Estimated by a model fitted to DFT

Q: What does estimated r²SCAN+rVV10 give for YSb (100) with a Pt₂Ge (10-10) overlayer?
A: The work of interfacial separation is 2 J/m².

Task: estimate the estimated r²SCAN+rVV10 result for Pm-3m PaIr3(100) on Fm-3m TiN(100).
Answer: work of interfacial separation 2.81 J/m²

Q: What does estimated r²SCAN+rVV10 give for Nb₂O₅ (001) with a NbSi₂ (10-10) overlayer (remark: this method failed a lab check: work of separation)?
A: The work of interfacial separation is 1.79 J/m².

Q: What does estimated r²SCAN+rVV10 give for the Ti-terminated Ti₂AlN (0001)–Rh (111) interface (remark: this method has passed no lab check, and failed one on pairs that react)?
A: The work of separation (WoS) is 6.34 J/m².

Q: What does estimated r²SCAN+rVV10 give for the Pb-terminated PbTiO₃ (100)–Zn (0001) interface (remark: this method failed a lab check: a work of adhesion's change between two substrates)?
A: The work of separation (WoS) is 0.5 J/m².

Task: estimate the estimated r²SCAN+rVV10 result for Pm-3m VTc(110) on Pmc21 ScAlN2(010) [wurtzite (10-10)] (remark: this method failed a lab check: work of separation).
Answer: work of interfacial separation 2.69 J/m²

Task: estimate the estimated r²SCAN+rVV10 result for Pnma Ir3Si4(100) on F-43m ZnS(100) (remark: this method failed a lab check: work of separation).
Answer: work of interfacial separation 1.35 J/m²

Task: estimate the estimated r²SCAN+rVV10 result for Fm-3m K2S(111) on P63mc BeO(10-10).
Answer: work of interfacial separation 0.48 J/m²

Q: What does estimated r²SCAN+rVV10 give for TiO₂ (101) [P4₂/mnm] with a TiSb₂ (112) overlayer (remark: this method failed a lab check: work of separation)?
A: The work of interfacial separation is 1.35 J/m².

Task: estimate the estimated r²SCAN+rVV10 result for NaCl (100) with a Nb₄AlC₃ (0001) overlayer (remark: this method failed a lab check: work of separation).
Answer: work of interfacial separation 0.37 J/m²

Task: estimate the estimated r²SCAN+rVV10 result for F-43m ZnSe(100) on Pnnm InS(100).
Answer: work of interfacial separation 0.44 J/m²

Task: estimate the estimated r²SCAN+rVV10 result for P-3m1 PtTe2(0001) on F-43m GaP(111)B (remark: this method failed a lab check: work of separation).
Answer: work of interfacial separation 0.52 J/m²